| formula | symmetry | theory | remark | estimated minimum direct band gap [eV] |
|---|---|---|---|---|
| SbSe$_2$F | R$\bar{3}$ | ML-hybrid DFT (HSE06) | - | 1.64 |
| In$_2$PbO$_5$ | C2/c | ML-hybrid DFT (HSE06) | - | 1.70 |
| LiMg4RhF12 | C2 | ML-r²SCAN+U | - | 2.90 |
| Cd2Ga12CoH12C14O8 | P1 | ML-r²SCAN+rVV10 | - | 1.03 |
| Re$_3$GeS$_4$O$_4$ | P$\bar{6}$m2 | ML-GW (G0W0@r²SCAN) | - | 1.79 |
| Fr$_2$Sb$_3$Cl$_5$O$_6$F$_6$ | P1 | ML-DFT (r2SCAN) | - | 3.03 |
| YMnN$_2$ | Pmmn | ML-DFT (r2SCAN) | - | 0.63 |
| Lu$_{13}$N$_{15}$ | Pbca | ML-DFT (r2SCAN) | - | 0.90 |
| CsH$_2$PO$_4$ | P2$_1$/c | ML-hybrid DFT (HSE06) | - | 7.12 |
| NbPaSc$_2$O$_8$ | Cmmm | ML-hybrid DFT (HSE06) | - | 4.33 |
| Mo$_2$Bi$_4$GdNdO$_{12}$ | Imm2 | ML-hybrid DFT (HSE06) | 4f levels left out | 1.42 |
| C$_{22}$K$_{32}$N$_{12}$O$_{10}$Zn | P$\bar{1}$ | ML-hybrid DFT (HSE06) | - | 3.43 |